Surrogate-model predictions

P63/mmc Tc(0001) on I-42m V3S(110)
functional: ML-predicted r2SCAN+rVV10
work of separation: 4.22 J m-2

CsCl-type TbMg (100)/cubic TaIr3 (110) interface
functional: ML-predicted r2SCAN+rVV10
work of separation: 4.51 J m-2

tetragonal TiAl3 (101)/antifluorite K2S (111) interface
functional: ML-predicted r2SCAN+rVV10
remark: this method failed a lab check: work of separation
work of separation: 0.65 J m-2

Pb (001)/TiO2 (001) (anatase structure)
functional: ML-predicted r2SCAN+rVV10
remark: this method failed a lab check: a work of adhesion's change between two substrates
work of separation: 0.51 J m-2

tetragonal ZrSiSe (001)/face-centered cubic Au (111) interface
functional: ML-predicted r2SCAN+rVV10
work of separation: 0.75 J m-2

trigonal PtSe2 (0001)/ilmenite-type CaSnO3 (0001) interface
functional: ML-predicted r2SCAN+rVV10
remark: this method failed a lab check: work of separation
work of separation: 0.43 J m-2

face-centered cubic Pt (110)/cubic Cu3VS4 (110) interface
functional: ML-predicted r2SCAN+rVV10
remark: this method failed a lab check: work of separation
work of separation: 2.03 J m-2

Immm Nb3B4(001) on R-3m YOF(0001)
functional: ML-predicted r2SCAN+rVV10
remark: this method failed a lab check: work of separation
work of separation: 0.99 J m-2

Im-3m Fe(100) on Fm-3m BaSe(100)
functional: ML-predicted r2SCAN+rVV10
remark: this method failed a lab check: work of separation
work of separation: 0.8 J m-2

P6/mmm ThIr5(11-21) on P6/mmm MgB2(0001)
functional: ML-predicted r2SCAN+rVV10
work of separation: 4.92 J m-2

P-31m Ta2N(0001) on R-3 CaSnO3(0001)
functional: ML-predicted r2SCAN+rVV10
remark: this method failed a lab check: work of separation
work of separation: 2.49 J m-2

cubic TiN (100)/orthorhombic Ge2ON2 (100) interface
functional: ML-predicted r2SCAN+rVV10
remark: this method failed a lab check: work of separation
work of separation: 2.5 J m-2

hexagonal WN (10-10)/cubic TiW (100) [bcc (100)] interface
functional: ML-predicted r2SCAN+rVV10
work of separation: 3.74 J m-2

I-4 ZnAl2Te4(100) on P4/nmm CaHBr(001)
functional: ML-predicted r2SCAN+rVV10
work of separation: 0.14 J m-2

cubic LuPd (111)/cubic BaZrO3 (100) interface
functional: ML-predicted r2SCAN+rVV10
remark: this method failed a lab check: work of separation
work of separation: 2.05 J m-2

rock-salt ThGe (100)/cubic LaRh2 (100) interface
functional: ML-predicted r2SCAN+rVV10
work of separation: 2.75 J m-2